Surrogate-model predictions for real and hypothetical materials (not simulated directly).

compound; space group; system; theory; ionization potential [eV]
BaFe2Se3; Pm; (001) surface; ML-r²SCAN+rVV10; 4.43